According to ML-r2SCAN+rVV10, ErHS in P-6m2 has an orientation-averaged linear expansion coefficient α(300 K) of 9.4 ppm/K.

At the ML-r2SCAN+rVV10 with HSE06 band edges level, Cu(111) on TiO2(001) (brookite structure) shows a barrier height Φ_Bn of 0.55 eV.

According to ML-DFT (r2SCAN), Sr6Ir5 in Immm has an enthalpy of formation of -0.17 eV per atom.

At the ML-HSE06 with spin–orbit coupling level, an AlAs0.125Sb0.875/GaAs heterostructure (substrate: InP(001)) (remark: this method failed a lab check) shows a CBM of the second layer relative to the first layer of -0.64 eV.